ML-r2SCAN+rVV10 with HSE06 band edges gives an YGa₂(101̄1) contact on trigonal SiO₂(011̄1) (remark: this method failed a lab check) an electron barrier height of 3.0 eV.
ML-r2SCAN+rVV10 with HSE06 band edges gives a V₅Si₃(110) contact on Ba₂ZnBi₂(010) (remark: this method failed a lab check) an electron barrier height of 0.1 eV.
ML-r2SCAN+rVV10 with HSE06 band edges predicts that an Ir(111) contact on SrAl₄O₇(001) (remark: this method failed a lab check) has an electron barrier height of 2.8 eV.
ML-r2SCAN+rVV10 with HSE06 band edges predicts that a PrMg(110) contact on monoclinic HfO₂(101̄) (remark: this method failed a lab check; 4f levels left out) has an electron barrier height of 1.2 eV.
ML-r2SCAN+rVV10 with HSE06 band edges predicts that a CoPt(101) contact on SrBi₂Ta₂O₉(110) (remark: this method failed a lab check) has an electron barrier height of 0.7 eV.
ML-r2SCAN+rVV10 with HSE06 band edges predicts that a NiB(010) contact on Si₃Ge(110) [diamond structure (100)] (remark: this method failed a lab check) has an electron barrier height of 0.5 eV.
ML-r2SCAN+rVV10 with HSE06 band edges predicts that P63/mmc Ti2AlC(0001) on Pnma BaCu2S2(001) (remark: this method failed a lab check) has an electron barrier height of 1.1 eV.
ML-r2SCAN+rVV10 with HSE06 band edges predicts that a Pt₃Ge₂(100) contact on MnTe(101̄2) (remark: this method failed a lab check) has an electron barrier height of 0.9 eV.
ML-r2SCAN+rVV10 with HSE06 band edges predicts that a Co₂MnSi(110) contact on RbTmS₂(101̄1) (remark: this method failed a lab check; 4f levels left out) has an electron barrier height of 0.8 eV.
ML-r2SCAN+rVV10 with HSE06 band edges gives I41/amd Sn(100) on F-43m GaP(110) (remark: this method failed a lab check) an electron barrier height of 1.4 eV.
ML-r2SCAN+rVV10 with HSE06 band edges predicts that a LaS(100) contact on CdGeAs₂(101) (remark: this method failed a lab check) has an electron barrier height of 0.0 eV.
ML-r2SCAN+rVV10 with HSE06 band edges gives an YPt₂(100) contact on ZrGeO₄(001) (remark: this method failed a lab check) an electron barrier height of 1.5 eV.
ML-r2SCAN+rVV10 with HSE06 band edges gives I4/mmm Pt2Si(100) on R-3m B6As(10-11) (remark: this method failed a lab check) an electron barrier height of 1.8 eV.
ML-r2SCAN+rVV10 with HSE06 band edges gives a LaPd₃(111) contact on GaPO₄(0001) (remark: this method failed a lab check) an electron barrier height of 2.2 eV.
ML-r2SCAN+rVV10 with HSE06 band edges predicts that a Pt(111) contact on BaHfN₂(001) (remark: this method failed a lab check) has an electron barrier height of 1.5 eV.
ML-r2SCAN+rVV10 with HSE06 band edges gives a Mo₂N(100) contact on RbErO₂(101̄4) (remark: this method failed a lab check; 4f levels left out) an electron barrier height of 1.4 eV.